orthorhombic AlInN₂(010) [wurtzite (10-10)] covered by monoclinic HfSe₃(001)
functional: ML-r2SCAN+rVV10
remark: this method failed a lab check
work per unit area to separate the interface into two free surfaces: 0.53 J/m²

orthorhombic BaZnOS(010) covered by hexagonal MoSe₂(0001)
functional: ML-r2SCAN+rVV10
remark: this method failed a lab check
work per unit area to separate the interface into two free surfaces: 0.32 J/m²

rhombohedral B(101̄1) covered by tetragonal W₂B(001)
functional: ML-r2SCAN+rVV10
remark: this method failed a lab check
work per unit area to separate the interface into two free surfaces: 5.27 J/m²

orthorhombic CsS(101) covered by hexagonal Zr(101̄0), coincidence cell 2
functional: ML-r2SCAN+rVV10
remark: this method failed a lab check
work per unit area to separate the interface into two free surfaces: 2.03 J/m²

Fm-3m Al(111) on P3221 SiO2(10-11), fit 2
functional: ML-r2SCAN+rVV10
remark: this method failed a lab check
work per unit area to separate the interface into two free surfaces: 1.89 J/m²

cubic SiC₂N₄(100) covered by monoclinic Nb₂O₅(100)
functional: ML-r2SCAN+rVV10
remark: this method failed a lab check
work per unit area to separate the interface into two free surfaces: 1.25 J/m²

Fm-3m Co(110) on Fd-3m ZnFe2O4(110)
functional: ML-r2SCAN+rVV10
remark: this method failed a lab check
work per unit area to separate the interface into two free surfaces: 2.27 J/m²

tetragonal CuBSe₂(101) covered by cubic ZnSe(111)B
functional: ML-r2SCAN+rVV10
remark: this method failed a lab check
work per unit area to separate the interface into two free surfaces: 0.91 J/m²

F-43m BeSe(110) on P42/mnm ZnF2(100), fit 2
functional: ML-r2SCAN+rVV10
remark: this method failed a lab check
work per unit area to separate the interface into two free surfaces: 1.15 J/m²

cubic SrS(100) covered by M-GdNbO₄(010)
functional: ML-r2SCAN+rVV10
remark: this method failed a lab check
work per unit area to separate the interface into two free surfaces: 0.64 J/m²

trigonal La₂O₂S(0001) covered by orthorhombic Ag₂BaSnSe₄(010)
functional: ML-r2SCAN+rVV10
remark: this method failed a lab check
work per unit area to separate the interface into two free surfaces: 0.44 J/m²

body-centered tetragonal Pa(110) covered by fcc Ni(111)
functional: ML-r2SCAN+rVV10
remark: this method failed a lab check
work per unit area to separate the interface into two free surfaces: 4.42 J/m²

Fd-3m Bi2Ru2O7(111) on I-42d CuGaSe2(110)
functional: ML-r2SCAN+rVV10
remark: this method failed a lab check
work per unit area to separate the interface into two free surfaces: 1.02 J/m²

B2 TlCl(100) covered by pyrite CoS₂(100)
functional: ML-r2SCAN+rVV10
remark: this method failed a lab check
work per unit area to separate the interface into two free surfaces: 0.30 J/m²

SnSe(010) [Cmcm] covered by B2 LiTl(100)
functional: ML-r2SCAN+rVV10
remark: this method failed a lab check
work per unit area to separate the interface into two free surfaces: 0.81 J/m²

cubic LaSn₃(100) covered by cubic Ni₃Ge(100)
functional: ML-r2SCAN+rVV10
remark: this method failed a lab check
work per unit area to separate the interface into two free surfaces: 3.39 J/m²

cubic AlP(110) covered by β-TeO₃(112̄0)
functional: ML-r2SCAN+rVV10
remark: this method failed a lab check
work per unit area to separate the interface into two free surfaces: 3.58 J/m²

tetragonal Mo₅Ge₃(100) covered by cubic BaS(100)
functional: ML-r2SCAN+rVV10
remark: this method failed a lab check
work per unit area to separate the interface into two free surfaces: 1.20 J/m²

I-42m Zr3GeO8(001) on P4/nmm SnO(001)
functional: ML-r2SCAN+rVV10
remark: this method failed a lab check
work per unit area to separate the interface into two free surfaces: 0.50 J/m²

cubic ZnS(100) covered by monoclinic Ba₃P₁₄(011)
functional: ML-r2SCAN+rVV10
remark: this method failed a lab check
work per unit area to separate the interface into two free surfaces: 0.43 J/m²

tetragonal InGaP₂(112) [zincblende (110)] covered by tetragonal TaO₂(110)
functional: ML-r2SCAN+rVV10
remark: this method failed a lab check
work per unit area to separate the interface into two free surfaces: 0.90 J/m²

monoclinic LaTaO₄(001) covered by hexagonal Si₃N₄(101̄0)
functional: ML-r2SCAN+rVV10
remark: this method failed a lab check
work per unit area to separate the interface into two free surfaces: 2.47 J/m²

P21/m HfTe3(001) on Fd-3m Ge(111)
functional: ML-r2SCAN+rVV10
remark: this method failed a lab check
work per unit area to separate the interface into two free surfaces: 0.83 J/m²

hexagonal LaGa₂(101̄1) covered by hexagonal CdSe(0001)A
functional: ML-r2SCAN+rVV10
remark: this method failed a lab check
work per unit area to separate the interface into two free surfaces: 1.41 J/m²

rhombohedral MoS₂(0001) covered by cubic Cs₂GeF₆(111)
functional: ML-r2SCAN+rVV10
remark: this method failed a lab check
work per unit area to separate the interface into two free surfaces: 0.20 J/m²

tetragonal Ga₂AsP(100) [zincblende (110)] covered by tetragonal WSi₂(110), coincidence cell 3
functional: ML-r2SCAN+rVV10
remark: this method failed a lab check
work per unit area to separate the interface into two free surfaces: 1.76 J/m²

I4/mmm Ba2ZrO4(001) on R-3m NaN3(01-12)
functional: ML-r2SCAN+rVV10
remark: this method failed a lab check
work per unit area to separate the interface into two free surfaces: 0.39 J/m²

vacancy-ordered double perovskite Cs₂ZrCl₆(111) covered by hexagonal TiB₂(0001)
functional: ML-r2SCAN+rVV10
remark: this method failed a lab check
work per unit area to separate the interface into two free surfaces: 0.68 J/m²

t-HfO₂(001) covered by tetragonal TiAl(110)
functional: ML-r2SCAN+rVV10
remark: this method failed a lab check
work per unit area to separate the interface into two free surfaces: 1.95 J/m²

P63mc GaN(0001)A on I4/mmm Rb2CaH4(001)
functional: ML-r2SCAN+rVV10
remark: this method failed a lab check
work per unit area to separate the interface into two free surfaces: 1.30 J/m²

tetragonal CuAlSe₂(110) covered by rutile-type IrO₂(100)
functional: ML-r2SCAN+rVV10
remark: this method failed a lab check
work per unit area to separate the interface into two free surfaces: 1.79 J/m²

I4/mmm ZrAl3(001) on I-42m Cu2ZnSiTe4(001)
functional: ML-r2SCAN+rVV10
remark: this method failed a lab check
work per unit area to separate the interface into two free surfaces: 1.51 J/m²